Approximate values from a learned model for known or invented materials (not first-principles results):

Compound  Symmetry  System  Method  Remark  Result
amorphous Zn59N41 oxide  -  -  ML-r2SCAN+rVV10  a learned potential made the glass  formation energy per atom -1.45 eV per atom
LuSe2  C2/m  -  ML-r²SCAN  -  r2SCAN-BTE orientationally averaged lattice thermal conductivity at room temperature in the isotopically pure limit 4.4 W/m-K
CuY2Ge3O10  P21/m, no. 11  -  ML-HSE06  -  estimated energy band gap 4.25 eV
non-crystalline Ta0.48Bi0.38Zr0.14Ox  -  -  ML-r2SCAN with HSE06's shift  a learned potential made the glass; this method failed a lab check  estimated band gap energy by the Tauc method 4.09 eV
Ba3Al3N5  C2/c  (100) surface  ML-r²SCAN  -  ionisation energy 1.60 eV
monolayer GaS on VSe2  -  -  ML-r2SCAN+rVV10  -  unrelaxed separation energy per unit area 0.26 J/m²
amorphous Bi65Si35 oxide  -  -  ML-r2SCAN+rVV10  a learned potential made the glass  formation energy per atom -1.98 eV per atom
Al0.8Ca0.2O1.02N0.25 gate dielectric on gallium nitride  -  -  ML-r2SCAN with hybrid band edges  a learned potential made the glass; this method failed a lab check  conduction band offset (CBO, Al0.8Ca0.2O1.02N0.25 relative to GaN) 1.96 eV